Rough figures, taken from calculations and perturbed at random.

We consider Sc-vacancy-assisted migration of Sc-site Fe in Sc₂O₃ (No. 206, bixbyite, q = -3, unpaired electrons: 5), for which the approximate r²SCAN migration barrier for 3D percolation is 2.2 eV.
Q: What is the approximate HSE06 2D migration barrier in the (0 0 1) plane for Clᵢ migration in La₂O₃ (No. 164, hexagonal, q = -1) (remark: In r2SCAN a form with the displaced host atom further from the guest, or the host further rearranged, lies up to 0.4 eV below the lowest compact form)? A: about 0.7 eV.
For reference, the approximate r²SCAN migration barrier for 3D percolation for S migration by the interstitial mechanism in Y2O3 (Ia-3, bixbyite, charge +2) is 1.43 eV.
Applied to Ge migration by the interstitial mechanism in ZnS (F-43m, zinc-blende, charge 0), approximate r²SCAN gives the migration barrier for 3D percolation as about 0.93 eV.
For Clᵢ migration in Ga₂O₃ (No. 12, β-phase, q = +1), the energy barrier for migration along [0 1 0] at the approximate r²SCAN level of theory is 1.0 eV.
